- Sb in Ta at 600 K: ML-r2SCAN meta-GGA free energy of solute segregation to grain boundaries -0.72 eV
- Hf in Cu at 650 K: ML-r2SCAN meta-GGA free energy of solute segregation to grain boundaries -0.84 eV
- niobium in aluminum at 800 K: ML-r2SCAN meta-GGA free energy of solute segregation to grain boundaries -0.36 eV
- bromine in copper at 800 K: ML-r2SCAN meta-GGA free energy of solute segregation to grain boundaries -1.10 eV
- F in an hcp Co matrix (T = 450 K): ML-r2SCAN meta-GGA free energy of solute segregation to grain boundaries -1.16 eV
- Be in Ni at 850 K: ML-r2SCAN meta-GGA free energy of solute segregation to grain boundaries -0.38 eV
- zirconium in aluminum at 900 K: ML-r2SCAN meta-GGA free energy of solute segregation to grain boundaries -0.42 eV
- hydrogen in titanium at 800 K: ML-r2SCAN meta-GGA free energy of solute segregation to grain boundaries 0.01 eV
- iron in copper at 800 K: ML-r2SCAN meta-GGA free energy of solute segregation to grain boundaries -0.14 eV
- rhenium in aluminum at 400 K: ML-r2SCAN meta-GGA free energy of solute segregation to grain boundaries -0.31 eV
- C in W at 450 K: ML-r2SCAN meta-GGA free energy of solute segregation to grain boundaries -2.85 eV
- thallium in copper at 750 K: ML-r2SCAN meta-GGA free energy of solute segregation to grain boundaries -0.73 eV